Within ML-r2SCAN+U and PBEsol+U, Cu2PdCl9 [C2] is found to have an ε(0) of 9.7. Within ML-r2SCAN, Gd₃ScZn₄O₁₀ [P1̄] is found to have an ε(0) of 17.7. Within ML-r2SCAN, Ba₃Na₂Li₄Si₃P₁₂O₄₂ [Fm3̄m] is found to have an ε(0) of 7.6. Rb2NaVS4 [Fddd] was studied in ML-r2SCAN and r2SCAN+rVV10, where its ε(0) equals 6.8. Within ML-HSE06, NaBrO₄ [Pnma] is found to have an ε(0) of 6.05. SrGeO2(OH)2 [Fdd2] was studied in ML-r2SCAN, where its ε(0) equals 7.8. Within ML-r2SCAN, Be₂GaO₂(YO₃) [P1] is found to have an ε(0) of 13.1. BeZnSi₂As₄ [I4̄] was studied in ML-r2SCANh, where its ε(0) equals 11.0. Within ML-r2SCAN, Ca2ZnO3 [Pnma] is found to have an ε(0) of 14.5. Within ML-r2SCAN and r2SCAN+rVV10, Ba₃Si₂P₄ [C2/c] is found to have an ε(0) of 17.8. Within ML-r2SCAN, SrFeTe₂ [Cmcm] is found to have an ε(0) of 18.2. Ba₂Zr₇O₁₆ [R3̄] was studied in ML-HSE06, where its ε(0) equals 21.2. Within ML-r2SCAN, Zr2TiO6 [I41/amd] is found to have an ε(0) of 23.1. Within ML-r2SCAN, ZnPdWO₆ [P3̄1c] is found to have an ε(0) of 22.3. Within ML-r2SCAN and HSE06, PbCdO₂ [C2/c] is found to have an ε(0) of 18.4. Li₃O(NO₂) [I4cm] was studied in ML-r2SCAN, where its ε(0) equals 5.84. Within ML-HSE06, Ca2Sn2(CN2)N2 [P63/mmc] is found to have an ε(0) of 16.6. K2CaZnAg2Sn2F16 [P-1] was studied in ML-r2SCAN, where its ε(0) equals 7.4. MgP₂O₄ [R3m] was studied in ML-r2SCAN, where its ε(0) equals 5.37. SrAs₂O₆ [P2₁/c] was studied in ML-r2SCAN, where its ε(0) equals 9.9. Within ML-r2SCAN, Mg7Zr2TiBi14Te7O48 [P-1] is found to have an ε(0) of 36.1. Within ML-HSE06, Sr₂CaTeO₆ [Fm3̄m] is found to have an ε(0) of 21.1. CaLuCuSe₂S [Cmcm] was studied in ML-HSE06+D3, where its ε(0) equals 15.3. ZnEr₂O₄ [C2/m] was studied in ML-r2SCANh, where its ε(0) equals 15.2. Within ML-r2SCAN+U, with HSE06's ε∞, RbNaMnNi2O6 [P-1] is found to have an ε(0) of 9.2. Within ML-r2SCAN, CsAgP₂H₂O₇ [Fddd] is found to have an ε(0) of 6.8. Ba3CeFe2O8 [P-3m1] was studied in ML-r2SCAN+U and HSE06, where its ε(0) equals 23.2. Ba₂GaN₂F [Pnma] was studied in ML-r2SCAN, where its ε(0) equals 21.5. Within ML-r2SCAN and r2SCAN+rVV10, Ba3Ca2CdAs2P2 [Cmc21] is found to have an ε(0) of 17.7. PbY2Te4 [P2/m] was studied in ML-r2SCAN, where its ε(0) equals 29.0. PbAlF₅ [Pnnm] was studied in ML-r2SCAN, where its ε(0) equals 14.9. Cd₂SiO₄ [Pnma] was studied in ML-r2SCAN, where its ε(0) equals 8.5.